Estimates, from a fitted model

Columns: ML-estimated θ_D [kelvin]; ML-estimated ΔH_f [eV/atom]
TbFe₂Si₂ = 425, -0.61
GdSiGe = 305, -0.65
InLaCu₆ = 275, -0.17
LiMoPt₃ = 284, -0.41
MoSi = 598, -0.42
HfAu₂ (No. 227) = 207, -0.59
Ba₀.₅₂K₀.₄₈SbO₃ = 462, -2.15
V₀.₄₁Ru₁.₅₉ (No. 221) = 458, -0.06